Surrogate-model predictions

With ML-predicted HSE06, we obtain for Te on O's site next to a vacancy of Hf in monoclinic HfO2 a binding energy of the pair in charge state 0 of 6.75 eV.
Calculations on substitutional Sc on the C sublattice next to Si substituting for C in C (Fd-3m) with ML-predicted HSE06 yield a complex binding energy, Sc_C(+1) + Si_C(0) → Sc_C–Si_C(+1) of 1.49 eV.
With surrogate HSE06, we obtain for the Be_i defect adjacent to Hf on the Zr sublattice in baddeleyite (ZrO2) a binding energy (positive if they attract) (Fermi level at the host's own trapped hole's level) of 0.04 eV.
With ML-predicted HSE06, we obtain for substitutional Ge on the Ga site as a nearest neighbour of Zn on the Ga sublattice in β-Ga2O3 a complex binding energy for total charge 0 of 0.52 eV.
With surrogate HSE06, we obtain for a Fe atom at an interstitial site beside a Zn atom occupying a Si site in silicon a binding energy (positive if they attract) (Fermi level at the conduction band's bottom) of 0.88 eV.
Calculations on a nearest-neighbor pair of interstitial Cu and As in place of one Ga atom in wurtzite GaN with ML-estimated HSE06 yield a binding energy of the pair in charge state -1 of 1.02 eV.
Calculations on the Ge vacancy and interstitial Na on neighbouring sites in germanium with ML-estimated HSE06 yield a binding energy with the Fermi level at mid-gap of 1.05 eV.
With ML-HSE06, we obtain for the 1NN complex of interstitial H with substitutional Ge on the Si site in 3C-SiC a binding energy (Fermi level at mid-gap) of 0.13 eV.
With surrogate HSE06, we obtain for the Al_Mo-C_S pair in bulk 2H-MoS2 an energy gain upon Al_Mo(-2) + C_S(0) → Al_Mo–C_S(-2) of 0.46 eV.
With ML-estimated HSE06, we obtain for substitutional In on the Hf site and C occupying one O site on neighbouring sites in HfZrO4 (Pc) (an ordered alloy) an energy lowering upon pairing, C_O(+2) + In_Hf(-1) → C_O–In_Hf(+1) of 0.94 eV.
Calculations on substitutional Ga on the Al site and As occupying one N site side by side in wurtzite AlN (P63mc) with ML-HSE06 yield a binding energy (positive if they attract) (As_N(+3) + Ga_Al(0) → As_N–Ga_Al(+3)) of 0.4 eV.
With ML-estimated HSE06, we obtain for the nearest-neighbour configuration of one C atom in an interstitial position and a single Cd atom replacing Al in alpha-Al2O3 (R-3c) a charge-neutral pair binding energy of 3.77 eV.
With ML-predicted HSE06, we obtain for a complex of substitutional Te on the O site and an extra Ni atom between lattice sites at nearest-neighbour separation in wurtzite ZnO (P63mc) a binding energy of the complex formed via Te_O(0) + Ni_i(0) → Te_O–Ni_i(0) of 0.36 eV.
Calculations on the 1NN complex of Ag on the Si sublattice with the Ga_Ge substitutional defect in zinc-blende SiGe (F-43m) (an ordered alloy) with estimated HSE06 yield a binding energy of the +1 complex of 0.71 eV.
With ML-predicted HSE06, we obtain for Mg in place of one Sc atom paired with a Sb_Sc substitution in bixbyite Sc2O3 a binding energy (positive if they attract) (Mg_Sc(0) + Sb_Sc(+2) → Mg_Sc–Sb_Sc(+2)) of 0.2 eV.
With surrogate HSE06, we obtain for the Mg_B-Li_i pair in BN (F-43m) a binding energy for Mg_B(-1) + Li_i(+1) → Mg_B–Li_i(0) of 1.48 eV.
Calculations on an Al_Ga substitution paired with a bromine atom occupying an arsenic site in ZB GaAs with surrogate HSE06 yield a binding energy (positive if they attract) (between neutral defects) of 0.26 eV.
Calculations on the F_O-Lu_Si complex in low quartz (SiO2) with estimated HSE06 yield a neutral complex dissociation energy of 6.27 eV.
Calculations on the B-on-Zn substitution and K on the Ga sublattice on neighbouring sites in InGaZnO4 (P2/m) (an ordered alloy) with surrogate HSE06 yield a binding energy of the pair in charge state +1 of 1.02 eV.
With estimated HSE06, we obtain for a complex of Si substituting for Be and one S atom in place of a host O atom at nearest-neighbour separation in bromellite (BeO) a Fermi-level-dependent binding energy at mid-gap of 0.36 eV.
With ML-predicted HSE06, we obtain for interstitial C next to interstitial H in quartz-type GeO2 a binding energy at E_F = the conduction band's bottom of 2.07 eV.
Calculations on a complex of C at a site normally held by La and the C_O substitutional defect at nearest-neighbour separation in hexagonal La2O3 (P-3m1) with ML-HSE06 yield a binding energy of the complex formed via C_La(-1) + C_O(-2) → C_La–C_O(-3) of 2.73 eV.